Machine-learning estimates, not calculations

When cubic thorium mononitride (100) on top of cubic PtAl(100) is calculated with ML-r2SCAN+rVV10, the work of separation is 2.4 J/m².